Crystal & Theory & Remark & Result \\
\hline
a-Si$_{0.8}$Al$_{0.2}$O$_{1.63}$N$_{0.18}$/InAs & ML-r²SCAN with hybrid band edges & a learned potential made the glass; this method failed a lab check & CBO (Si$_{0.8}$Al$_{0.2}$O$_{1.63}$N$_{0.18}$ − InAs) 4.86 eV \\
a-Ga$_{0.8}$Hf$_{0.2}$O$_{1.6}$/monolayer MoSe$_2$ & ML-r²SCAN with hybrid band edges & a learned potential made the glass; this method failed a lab check & CBO (Ga$_{0.8}$Hf$_{0.2}$O$_{1.6}$ − MoSe$_2$) 0.25 eV \\
amorphous Pr2Hf2O7 on monolayer MoTe2 & ML-r²SCAN with hybrid band edges & a learned potential made the glass; this method failed a lab check; 4f levels left out & CBO (Pr$_2$Hf$_2$O$_7$ − MoTe$_2$) 2.73 eV \\
amorphous Mg2Y2O5 on InAlAs2 & ML-r²SCAN with hybrid band edges & a learned potential made the glass; this method failed a lab check & CBO (Mg$_2$Y$_2$O$_5$ − InAlAs$_2$) 1.59 eV \\
a-Sr$_{0.7}$Y$_{0.3}$O$_{1.15}$/4H-SiC & ML-r²SCAN with hybrid band edges & a learned potential made the glass; this method failed a lab check & CBO (Sr$_{0.7}$Y$_{0.3}$O$_{1.15}$ − 4H-SiC) -0.54 eV \\
a-Fe$_2$O$_3$/GaN & ML-r²SCAN with hybrid band edges & a learned potential made the glass; this method failed a lab check & CBO (Fe$_2$O$_3$ − GaN) 0.93 eV \\
a-YNbO$_4$/GaSb & ML-r²SCAN with hybrid band edges & a learned potential made the glass; this method failed a lab check & CBO (YNbO$_4$ − GaSb) 1.31 eV \\
a-Sc$_{0.6}$P$_{0.4}$O$_{1.9}$/GaN & ML-r²SCAN with hybrid band edges & a learned potential made the glass; this method failed a lab check & CBO (Sc$_{0.6}$P$_{0.4}$O$_{1.9}$ − GaN) 3.14 eV \\
a-La$_{0.5}$Si$_{0.5}$O$_{1.07}$P$_{0.46}$/GaN & ML-r²SCAN with hybrid band edges & a learned potential made the glass; this method failed a lab check & CBO (La$_{0.5}$Si$_{0.5}$O$_{1.07}$P$_{0.46}$ − GaN) 1.87 eV \\
a-Y$_{0.8}$Mg$_{0.2}$O$_{1.4}$/InP & ML-r²SCAN with hybrid band edges & a learned potential made the glass; this method failed a lab check & CBO (Y$_{0.8}$Mg$_{0.2}$O$_{1.4}$ − InP) 2.36 eV \\
a-Nb$_{0.9}$Tm$_{0.1}$O$_{1.75}$N$_{0.44}$/4H-SiC & ML-r²SCAN with hybrid band edges & a learned potential made the glass; this method failed a lab check; 4f levels left out & CBO (Nb$_{0.9}$Tm$_{0.1}$O$_{1.75}$N$_{0.44}$ − 4H-SiC) -0.64 eV \\
a-Ti$_{0.9}$Ge$_{0.1}$O$_2$/monolayer MoS$_2$ & ML-r²SCAN with hybrid band edges & a learned potential made the glass; this method failed a lab check & CBO (Ti$_{0.9}$Ge$_{0.1}$O$_2$ − MoS$_2$) 0.52 eV \\